Estimates, from a fitted model

The ML-estimated highest optical mode frequency characteristic of RhFeCa2O5 is 686 cm⁻¹.
The ML-estimated E_g characteristic of Gd0.76Yb1.24O3 is 4.74 eV.
The ML-estimated C12 characteristic of ZrW2Se8 is 22.2 gigapascals.
The ML-estimated E_g characteristic of MgCuTe2 is 1.17 eV.
The ML-estimated highest optical mode frequency characteristic of TmP [Fm-3m] is 231 cm⁻¹.
The ML-estimated E_g characteristic of CaZn2P1.8V0.2O8 (P-1) is 3.58 eV.
The ML-estimated E_g characteristic of Ga0.6Sb0.4GeSe3 is 1.93 eV.
The ML-estimated volume per atom V₀ characteristic of IrH5C6I3F3 is 17.35 Å³.